ML-r2SCAN with HSE06's shift predicts that a-Si₀.₇₂Ca₀.₁₉Al₀.₀₉OxNy (N/(N+O) = 0.37) (remark: a learned potential made the glass; this method failed a lab check) has a predicted Tauc-plot optical bandgap of 5.4 eV.
ML-r2SCAN+rVV10 with HSE06 band edges gives KBr(110) on top of HfS₂(0001) a VBO (KBr relative to HfS₂) of 0.1 eV.